Estimates from a network trained on simulations for possibly hypothetical materials

Formula & Theory & Remark & Young's modulus [GPa] \\
\hline
amorphous B-Zn-Si-O (cation ratio B:Zn:Si = 47:36:17) & ML-r2SCAN+rVV10 & a learned potential made the glass & 58 \\
amorphous Hf-La-Ti-O (cation ratio Hf:La:Ti = 60:32:8) & ML-r2SCAN+rVV10 & a learned potential made the glass & 116 \\
amorphous Al-Zr-Ta-O (cation ratio Al:Zr:Ta = 70:27:3) & ML-r2SCAN+rVV10 & a learned potential made the glass & 149 \\
amorphous Si₂₀.₇Al₁₇.₆O₄₉.₃N₁₂.₃ & ML-r2SCAN+rVV10 & a learned potential made the glass & 130 \\
amorphous germanium-tellurium-selenium (65 at.% Ge, 21 at.% Te and 14 at.% Se) & ML-r2SCAN+rVV10 & a learned potential made the glass & 43.8 \\
amorphous Ge₂₀.₁Ta₁₃.₈Nb₅.₅O₄.₂N₅₆.₃ & ML-r2SCAN+rVV10 & a learned potential made the glass & 128 \\
amorphous aluminum-germanium-selenium (6 at.% Al, 41 at.% Ge and 53 at.% Se) & ML-r2SCAN+rVV10 & a learned potential made the glass & 29.5 \\
amorphous silicon-carbon-oxygen-hydrogen (50 at.% Si, 16 at.% C, 11 at.% O and 23 at.% H, 2.449 g/cc) & ML-r2SCAN+rVV10 & a learned potential made the glass & 128 \\
amorphous In-Ba-Si-O (cation ratio In:Ba:Si = 74:18:8) & ML-r2SCAN+rVV10 & a learned potential made the glass & 80 \\
amorphous La-doped ZrO₂ (15 cation % La) & ML-r2SCAN+rVV10 & a learned potential made the glass & 128 \\
amorphous IGTO (Sn:In:Ga = 47:38:15) & ML-r2SCAN+rVV10 & a learned potential made the glass & 120 \\
amorphous arsenic-selenium-sulfur (6 at.% As, 6 at.% Se and 88 at.% S) & ML-r2SCAN+rVV10 & a learned potential made the glass & 10.6 \\
amorphous Zr-doped Nb₂O₅ (20 cation % Zr) & ML-r2SCAN+rVV10 & a learned potential made the glass & 77 \\
amorphous Ga47In41Hf12 oxide & ML-r2SCAN+rVV10 & a learned potential made the glass & 116 \\
amorphous Hf60Ge40 oxide & ML-r2SCAN+rVV10 & a learned potential made the glass & 111 \\
amorphous Si-Al-Mg-O (cation ratio Si:Al:Mg = 64:32:4) & ML-r2SCAN+rVV10 & a learned potential made the glass & 80 \\
amorphous silicon-phosphorus-nitrogen (21 at.% Si, 11 at.% P and 68 at.% N) & ML-r2SCAN & a learned potential made the glass; the modulus is about 15% above a fully relaxed glass's & 207 \\
amorphous Ba-Sn-Ga-O (cation ratio Ba:Sn:Ga = 44:31:25) & ML-r2SCAN+rVV10 & a learned potential made the glass & 61 \\
amorphous tungsten-phosphorus-nitrogen (87 at.% W, 3 at.% P and 10 at.% N) & ML-r2SCAN & a learned potential made the glass; the modulus is about 15% above a fully relaxed glass's & 233 \\
amorphous Co62B18Fe11Nb9 & ML-r2SCAN & a learned potential made the glass; the modulus is about 15% above a fully relaxed glass's & 178 \\
amorphous Ta/Zr-doped HfO₂ (16 cation % Ta and 4 cation % Zr) & ML-r2SCAN+rVV10 & a learned potential made the glass & 143 \\
amorphous Cu61Nb27Se12 & ML-r2SCAN+rVV10 & a learned potential made the glass & 96 \\
amorphous In-doped SiO₂ (4 cation % In) & ML-r2SCAN+rVV10 & a learned potential made the glass & 67 \\
amorphous Ta-doped GeO₂ (9 cation % Ta) & ML-r2SCAN+rVV10 & a learned potential made the glass & 48.0 \\
amorphous (Si₀.₆₈Ti₀.₃₂)O₂ & ML-r2SCAN+rVV10 & a learned potential made the glass & 64 \\
amorphous Hf-B-Li-O (cation ratio Hf:B:Li = 54:39:7) & ML-r2SCAN+rVV10 & a learned potential made the glass & 109 \\
amorphous Ca-La-O (cation ratio Ca:La = 53:47) & ML-r2SCAN+rVV10 & a learned potential made the glass & 70 \\
amorphous gallium-germanium-arsenic-selenium (10 at.% Ga, 11 at.% Ge, 20 at.% As and 59 at.% Se) & ML-r2SCAN+rVV10 & a learned potential made the glass & 19.5 \\
amorphous iron-yttrium-zirconium-silicon (72 at.% Fe, 9 at.% Y, 9 at.% Zr and 10 at.% Si) & ML-r2SCAN & a learned potential made the glass; the modulus is about 15% above a fully relaxed glass's & 113 \\
amorphous Zr-Al-Nb-Y-O (cation ratio Zr:Al:Nb:Y = 39:29:16:16) & ML-r2SCAN+rVV10 & a learned potential made the glass & 129 \\
amorphous Al60Cu40 oxynitride with 50% N & ML-r2SCAN+rVV10 & a learned potential made the glass & 147 \\
amorphous Al-Sn-In-Hf-O (cation ratio Al:Sn:In:Hf = 27:26:26:21) & ML-r2SCAN+rVV10 & a learned potential made the glass & 132 \\